| Formula | Symmetry | Case | Theory | Remark | Result |
|---|---|---|---|---|---|
| Nb<sub>2</sub>NiSi<sub>2</sub> | Immm, #71 | (001) facet | ML-DFT-r2SCAN | - | surface energy per unit area 2.56 J/m2 |
| Mg<sub>4</sub>TiNb<sub>4</sub>VO<sub>16</sub> | Iba2, #45 | - | ML-DFT-HSE06 | - | clamped-ion dielectric permittivity ε(∞) 5.09 |
| AlInAs (43.75% Al)/InGaN (25% In) interface, pseudomorphic on GaN(0001) | - | - | ML-HSE06 + spin-orbit coupling | this method failed a lab check | valence band lineup (Al<sub>0.4375</sub>In<sub>0.5625</sub>As measured from In<sub>0.25</sub>Ga<sub>0.75</sub>N) 0.60 eV |
| ZrSiTe/1L-GaS | - | - | ML-r2SCAN+rVV10 | - | W<sub>ad</sub> (unrelaxed) 0.24 J/m2 |
| amorphous W15S48Te37 | - | - | ML-r2SCAN+rVV10 | a learned potential made the glass | mass per unit volume 4.84 g/cc |
| ZnN<sub>2</sub> | I4<sub>1</sub>22, #98 | - | ML-DFT-HSE06 | - | clamped-ion dielectric permittivity ε(∞) 4.90 |
| β-Al<sub>0.5</sub>In<sub>0.5</sub>GaO<sub>3</sub>/β-(In<sub>0.25</sub>Ga<sub>0.75</sub>)<sub>2</sub>O<sub>3</sub> interface, pseudomorphic on β-Al<sub>0.25</sub>Ga<sub>1.75</sub>O<sub>3</sub>(010) | - | - | an ML model of a dielectric-dependent hybrid + spin-orbit coupling | this method failed a lab check | conduction band lineup (β-In<sub>0.5</sub>Ga<sub>1.5</sub>O<sub>3</sub> measured from β-Al<sub>0.5</sub>In<sub>0.5</sub>GaO<sub>3</sub>) -0.38 eV |
| BaCa<sub>2</sub>Ag | Cmcm, #63 | - | ML-vdW-DF-cx | - | estimated energy gap 0.00 eV |